Estimates from a network trained on simulations:

formula  space group  functional  result
N2Sc7Sn3  I4/mmm, no. 139  ML-DFT (r2SCAN)  absorptive part of the interband relative permittivity at 3 eV 11.9
Cs2Pb(SeO3)2  R-3m  ML-r²SCAN shifted to the HSE06 gap+SOC  index of refraction along c at a wavelength of 589 nm 1.81